Estimated by a model fitted to DFT

Q: What does ML-predicted r2SCAN+rVV10 give for B2 VTc(110)/tetragonal Ba2ZrO4(110) (remark: this method failed a lab check: work of separation)?
A: The work of separation is 1.63 J/m2.

Q: What does ML-predicted r2SCAN+rVV10 give for tetragonal ZrS(001)/orthorhombic Sr2SnS4(100) (remark: this method failed a lab check: work of separation)?
A: The work of separation is 0.42 J/m2.

Task: estimate the ML-predicted r2SCAN+rVV10 result for cubic NiAl(111)/tetragonal MnIr(101).
Answer: work of separation 3.97 J/m2

Task: estimate the ML-predicted r2SCAN+rVV10 result for P4/nmm TaMoN(001) on P2/c LuTaO4(010) (remark: this method failed a lab check: work of separation).
Answer: work of separation 1.03 J/m2